Values estimated by a neural network for possibly hypothetical materials (not first-principles results)

When intermetallic CaIn2Cu4 [I4/mcm] is calculated with ML-r2SCAN meta-GGA, the lowest plasma frequency ω_p is 5.00 eV.